Properties predicted by machine learning for real and hypothetical materials (not first-principles results).

## glassy Ba<sub>0.47</sub>Zn<sub>0.29</sub>Si<sub>0.24</sub>O<sub>1.24</sub>
ML-r²SCAN+rVV10 results
remark: a learned potential made the glass
per-atom formation energy: -2.76 eV/atom

## melt-quenched amorphous Fe<sub>0.7</sub>Y<sub>0.17</sub>Mo<sub>0.13</sub>
ML-DFT (r2SCAN) results
remark: a learned potential made the glass
per-atom formation energy: 0.21 eV/atom

## glassy Sn<sub>0.06</sub>Ge<sub>0.13</sub>Sb<sub>0.22</sub>Se<sub>0.59</sub>
ML-r²SCAN+rVV10 results
remark: a learned potential made the glass
per-atom formation energy: -0.20 eV/atom

## glassy Hf<sub>0.86</sub>P<sub>0.11</sub>Zr<sub>0.03</sub>O<sub>2.055</sub>
ML-r²SCAN+rVV10 results
remark: a learned potential made the glass
per-atom formation energy: -3.58 eV/atom

## glassy Al<sub>0.37</sub>N<sub>0.17</sub>O<sub>0.21</sub>H<sub>0.25</sub> (2.212 g/cm3)
ML-r²SCAN+rVV10 results
remark: a learned potential made the glass
per-atom formation energy: -1.79 eV/atom

## amorphous Ge6As89Ta5
ML-r²SCAN+rVV10 results
remark: a learned potential made the glass
per-atom formation energy: 0.03 eV/atom

## melt-quenched amorphous W<sub>0.55</sub>Mo<sub>0.11</sub>Si<sub>0.16</sub>P<sub>0.18</sub>
ML-DFT (r2SCAN) results
remark: a learned potential made the glass
per-atom formation energy: 0.04 eV/atom

## amorphous W86Hf8B6
ML-DFT (r2SCAN) results
remark: a learned potential made the glass
per-atom formation energy: 0.33 eV/atom

## amorphous Si51Co36Y13 oxide
ML-r²SCAN+rVV10 results
remark: a learned potential made the glass
per-atom formation energy: -2.75 eV/atom

## glassy Zr<sub>0.53</sub>Ti<sub>0.29</sub>Ni<sub>0.04</sub>N<sub>0.14</sub>
ML-DFT (r2SCAN) results
remark: a learned potential made the glass
per-atom formation energy: -0.41 eV/atom

## amorphous In29Ge7Te60S4
ML-r²SCAN+rVV10 results
remark: a learned potential made the glass
per-atom formation energy: -0.22 eV/atom

## glassy Ge<sub>0.48</sub>Sb<sub>0.25</sub>Te<sub>0.27</sub>
ML-r²SCAN+rVV10 results
remark: a learned potential made the glass
per-atom formation energy: 0.11 eV/atom

## glassy Fe<sub>0.4</sub>Ge<sub>0.16</sub>Te<sub>0.44</sub>
ML-r²SCAN+rVV10 results
remark: a learned potential made the glass
per-atom formation energy: 0.03 eV/atom

## amorphous Al47Si34Hf19 oxide
ML-r²SCAN+rVV10 results
remark: a learned potential made the glass
per-atom formation energy: -3.20 eV/atom

## melt-quenched amorphous Pt<sub>0.73</sub>W<sub>0.2</sub>Ni<sub>0.07</sub>
ML-DFT (r2SCAN) results
remark: a learned potential made the glass
per-atom formation energy: -0.13 eV/atom

## glassy Zr<sub>0.49</sub>Al<sub>0.32</sub>Ta<sub>0.19</sub>O<sub>1.935</sub>
ML-r²SCAN+rVV10 results
remark: a learned potential made the glass
per-atom formation energy: -3.40 eV/atom